Surrogate-model predictions

silicon, N interstitial and one Fe atom in an interstitial position on neighbouring sites
functional: ML-estimated HSE06
reaction energy gain for Fe_i(+1) + N_i(0) → Fe_i–N_i(+1): 1.27 eV

bulk 2H-WS2, nearest-neighbor pair of an extra, interstitial hydrogen atom and fluorine in place of one sulfur atom
functional: estimated HSE06
pair binding energy (F_S(0) + H_i(-1) → F_S–H_i(-1)): 1.16 eV

alpha-quartz silicon dioxide, pair made of a sulfur atom occupying an oxygen lattice site and interstitial vanadium
functional: ML-predicted hybrid DFT (HSE06)
binding energy of the complex for EF at midgap (isolated defects minus complex): 0.33 eV

monoclinic ZrO2, Al in place of one Zr atom paired with a C interstitial
functional: estimated HSE06
binding energy for E_F pinned at mid-gap: 2.42 eV

ferroelectric orthorhombic HfO2, extra, interstitial Cu atom beside Lu substituting for Hf
functional: surrogate HSE06
reaction energy gain for Lu_Hf(0) + Cu_i(+2) → Lu_Hf–Cu_i(+2): 0.6 eV

w-AlN, single N vacancy in the first coordination shell of one Mo atom in place of a host Al atom
functional: surrogate HSE06
binding energy evaluated at the conduction band's bottom: 2.89 eV

zinc-blende GaAs in F-43m, Ga on As's site next to interstitial vanadium (V, which isn't a vacancy)
functional: ML-HSE06
binding energy (positive if they attract) (Ga_As(-1) + vanadium_i(+1) → Ga_As–vanadium_i(0)): 1.55 eV

4H-SiC in P63mc, Ag atom occupying a C site paired with an O_i interstitial
functional: estimated HSE06
energy gain upon Ag_C(0) + O_i(0) → Ag_C–O_i(0): 1.47 eV

hexagonal La2O3, P_La substitutional defect and a single P atom replacing La side by side
functional: surrogate HSE06
remark: shallow levels aren't counted
ε(-2/-4) above the valence band maximum: 4.6 eV

Al2O3, C_int in charge state +2, corundum
functional: estimated HSE06
migration enthalpy: 3.11 eV

BeO in P63mc, -2 state of interstitially diffusing S, wurtzite
functional: ML-r2SCAN
migration barrier: 2.28 eV

rutile SnO2, 1NN complex of Ta substituting for Sn with the Y_Sn substitutional defect
functional: ML-HSE06
pair binding energy for a Fermi level at mid-gap: 0.74 eV